Rough figures, taken from calculations and perturbed at random.

Property: hole barrier from the first layer into the second; system: an InAlN (6.25% In)/AlGaN (6.25% Al) heterostructure, coherently strained to (0001)-oriented GaN (remark: this method failed a lab check: barrier for holes); approximate HSE06 + spin-orbit coupling value: -0.26 eV.
Q: What is the approximate HSE06 + spin-orbit coupling hole barrier from the first layer into the second for an AlAsP (31.25% P)/AlAsP (6.25% P) heterostructure, coherently strained to (001)-oriented GaAs? A: -0.04 eV.
For the hole barrier from the first layer into the second for an InGaAs (87.5% In)/InAsP (62.5% P) heterostructure, coherently strained to (001)-oriented AlAs0.4375Sb0.5625, the approximate HSE06 + spin-orbit coupling value is about 0.18 eV.
System: KTa0.5Sb0.5O3/LaGaO3 on LaGaO3(001); functional: approximate dielectric-dependent hybrid + spin-orbit coupling; hole barrier from the first layer into the second: -0.41 eV.
Result for an InGaN (12.5% In)/GaN heterostructure, coherently strained to (10−10)-oriented ZnO (remark: this method failed a lab check: barrier for holes), approximate HSE06 + spin-orbit coupling level, hole barrier from the first layer into the second: about 0.15 eV.
Entry for an InAs/In0.1875Al0.8125P0.25Sb0.75 heterostructure, coherently strained to (001)-oriented InAs: approximate HSE06 + spin-orbit coupling hole barrier from the first layer into the second = about -0.36 eV.
